Estimated by a model fitted to DFT

estimated r2SCAN predicts that Zn hopping via vacancies in ZrO2 (space group P21/c) (monoclinic, on Zr's site, paired with a vacancy of Zr, charge -6) has a diffusion barrier of 2.13 eV.
surrogate HSE06 gives C in interstitial configuration [0] in CdTe (zinc-blende) a rate-limiting migration barrier of 0.83 eV.
ML-predicted r2SCAN predicts that the C_O-V_O pair in charge state +2 in wurtzite BeO has a migration barrier of 2.68 eV.
ML-predicted r2SCAN gives interstitial zinc diffusion in Al2O3 (space group R-3c) (corundum, charge 0) a migration barrier of 1.46 eV.
estimated r2SCAN predicts that interstitial Zr carrying total charge +4 in WS2 (space group P63/mmc) (bulk 2H) has a migration barrier of 1.55 eV.
ML-r2SCAN gives migration of interstitial P in ZnTe (space group F-43m) (zinc-blende, charge +3) a migration energy of 1.06 eV.
ML-predicted r2SCAN gives Ni_i [+1] in AlN (space group P63mc) (wurtzite) a hopping barrier for long-range diffusion of 1.06 eV.
ML-r2SCAN gives Zr on Ga moving with a neighbouring V_Ga in the -2 charge state in GaN (space group P63mc) (wurtzite) a migration barrier of 2.39 eV.
ML-estimated r2SCAN gives La in interstitial configuration carrying total charge +3 in Y3Al5O12 (space group Ia-3d) (garnet) a migration enthalpy of 1.79 eV.
ML-estimated HSE06 gives diffusing Hf interstitials carrying total charge +2 in rhombohedral LaAlO3 a long-range migration barrier of 2.3 eV.
ML-r2SCAN gives the Co_C–V_C complex [-2] in SiC (4H) an energy barrier for diffusion (excluding formation) of 3.64 eV.
surrogate r2SCAN predicts that interstitial nickel diffusion in TiO2 (space group P42/mnm) (rutile, charge +4) has an activation energy for migration of 1.85 eV.
estimated r2SCAN predicts that Cd on the Ga site paired with a Ga vacancy with charge -4 in β-Ga2O3 has an energy barrier for diffusion (excluding formation) of 2.04 eV.
estimated r2SCAN predicts that interstitial Zr carrying total charge 0 in GaSb (zinc-blende) has a migration barrier of 1.34 eV.
ML-predicted HSE06 gives S on the As site paired with a As vacancy in charge state -1 in zinc-blende AlAs an activation energy for migration of 2.61 eV.
ML-estimated HSE06 predicts that the 0 state of Hf substituting Ca and migrating via a Ca vacancy in fluorite CaF2 has a migration barrier of 2.88 eV.